Estimated by a model fitted to DFT

Calculations on TiSi₂(010) [Cmcm] on a RuAs₂(001) [Pnnm] substrate with ML-predicted r2SCAN+rVV10 (remark: this method failed a lab check: work of separation) yield an interface separation energy of 3 J/m2. With ML-predicted r2SCAN+rVV10, we obtain for Ti₂AlN(101̄0) [P6₃/mmc] on a Rh(110) [Fm3̄m] substrate an interface separation energy of 3.4 J/m2. Calculations on TbMg(110) [Pm3̄m] on a TaNi₂(110) [I4/mmm] substrate with ML-predicted r2SCAN+rVV10 yield an interface separation energy of 3.2 J/m2. Calculations on Pm-3m FeCo(110) on Fm-3m Ar(111) with ML-predicted r2SCAN+rVV10 (remark: this method failed a lab check: work of separation) yield an interface separation energy of 0.1 J/m2. Calculations on LuMg(110) [Pm3̄m] on an YH₂(111) [Fm3̄m] substrate with ML-predicted r2SCAN+rVV10 yield an interface separation energy of 1.6 J/m2. Calculations on Ca₃WO₆(101̄) [P2₁/c] on a BaTiO₃(110) [P4mm] substrate with ML-predicted r2SCAN+rVV10 yield an interface separation energy of 2.5 J/m2. With ML-predicted r2SCAN+rVV10, we obtain for Pm-3n Cr3Si(100) on P4/mmm TiAl(110) an interface separation energy of 3.8 J/m2. With ML-predicted r2SCAN+rVV10, we obtain for Fm-3m InTe(110) on Fm-3m Au(110) an interface separation energy of 1.4 J/m2. With ML-predicted r2SCAN+rVV10, we obtain for Mg(101̄0) [P6₃/mmc] on an InBr(010) [Cmcm] substrate (remark: this method failed a lab check: work of separation) an interface separation energy of 0.5 J/m2. Calculations on I-42d CuAlSe2(110) on Cc Cu2SiSe3(010) with ML-predicted r2SCAN+rVV10 yield an interface separation energy of 1.2 J/m2. Calculations on RbHoS₂(101̄4) [R3̄m] on an AgInSe₂(110) [I4̄2d] substrate with ML-predicted r2SCAN+rVV10 yield an interface separation energy of 0.5 J/m2. Calculations on Sr(0001) [P6₃/mmc] on a Ho(101̄1) [P6₃/mmc] substrate with ML-predicted r2SCAN+rVV10 yield an interface separation energy of 1.4 J/m2. With ML-predicted r2SCAN+rVV10, we obtain for CuSe₂(101) [Pnnm] on a NdTe(100) [Fm3̄m] substrate an interface separation energy of 1.5 J/m2. With ML-predicted r2SCAN+rVV10, we obtain for P63/mmc TaS2(0001) on P63/mmc MnBi(10-10) an interface separation energy of 0.6 J/m2. With ML-predicted r2SCAN+rVV10, we obtain for YAg(110) [Pm3̄m] on a ScNbO₄(010) [P2/c] substrate (remark: this method failed a lab check: work of separation) an interface separation energy of 1.8 J/m2. With ML-predicted r2SCAN+rVV10, we obtain for TaGe₂(101̄1) [P6₂22] on a RbCl(110) [Fm3̄m] substrate (remark: this method failed a lab check: work of separation) an interface separation energy of 0.5 J/m2. Calculations on Ta₂C(101̄0) [P3̄m1] on a Cu₂MgSiS₄(110) [Pmn2₁] substrate with ML-predicted r2SCAN+rVV10 (remark: this method failed a lab check: work of separation) yield an interface separation energy of 2.4 J/m2. With ML-predicted r2SCAN+rVV10, we obtain for LaPt₂(111) [Fd3̄m] on an YSe(100) [Fm3̄m] substrate an interface separation energy of 1.5 J/m2. Calculations on I4/mmm WSi2(001) on I4/m Ti4O5(001) with ML-predicted r2SCAN+rVV10 yield an interface separation energy of 2.4 J/m2. With ML-predicted r2SCAN+rVV10, we obtain for Sr₂SnS₄(010) [Ama2] on a LiZnP(110) [F4̄3m] substrate an interface separation energy of 0.8 J/m2. With ML-predicted r2SCAN+rVV10, we obtain for Pnnm CuSe2(010) on Fm-3m TaC(100) an interface separation energy of 1.1 J/m2. Calculations on I4/mcm W2B(101) on Pm-3m AuZn(111) with ML-predicted r2SCAN+rVV10 yield an interface separation energy of 3.4 J/m2. With ML-predicted r2SCAN+rVV10, we obtain for Co₂FeAl(100) [Fm3̄m] on a Hf₂Si(211) [I4/mcm] substrate an interface separation energy of 4.2 J/m2. With ML-predicted r2SCAN+rVV10, we obtain for Sr₃V₂O₈(0001) [R3̄m] on a Sr₂Sn(100) [Pnma] substrate an interface separation energy of 1.2 J/m2. With ML-predicted r2SCAN+rVV10, we obtain for Fm-3m SrSe(100) on I-42m Zr3GeO8(001) an interface separation energy of 0.6 J/m2. Calculations on NbGa₃(001) [I4/mmm] on a MoO₃(100) [Pnma] substrate with ML-predicted r2SCAN+rVV10 (remark: this method failed a lab check: work of separation) yield an interface separation energy of 2 J/m2. With ML-predicted r2SCAN+rVV10, we obtain for SiTe₂(101̄0) [P3̄m1] on a NbN(100) [Fm3̄m] substrate an interface separation energy of 1.1 J/m2. With ML-predicted r2SCAN+rVV10, we obtain for Ni₃C(011̄2) [R3̄c] on a NbSi₂(101̄0) [P6₂22] substrate an interface separation energy of 4.6 J/m2. Calculations on R-3m PtCoO2(0001) on F-43m NdPdBi(110) with ML-predicted r2SCAN+rVV10 (remark: this method failed a lab check: work of separation) yield an interface separation energy of 4 J/m2. Calculations on YP(100) [Fm3̄m] on a SrAg₅(0001) [P6/mmm] substrate with ML-predicted r2SCAN+rVV10 yield an interface separation energy of 1.3 J/m2. With ML-predicted r2SCAN+rVV10, we obtain for Mo₅Si₃(110) [I4/mcm] on a BaSnO₃(110) [Pm3̄m] substrate (remark: this method failed a lab check: work of separation) an interface separation energy of 2.7 J/m2. With ML-predicted r2SCAN+rVV10, we obtain for PtSi(101) [Pnma] on an AgInS₂(101) [I4̄2d] substrate (remark: this method failed a lab check: work of separation) an interface separation energy of 1.2 J/m2.